Surrogate-model predictions for real and hypothetical materials (not first-principles results).

According to ML-r²SCAN, the interchange of one Ru atom and one Ca atom in CaRu2Si2 [I4/mmm] (charge: 0) has an energy to exchange two nearby atoms of 5.37 eV.

At the ML-r²SCAN level, the interchange of one Ca atom and one V atom in Ca3N8Ta3V [R-3m] (charge: 0) shows an energy to exchange two nearby atoms of 1.42 eV.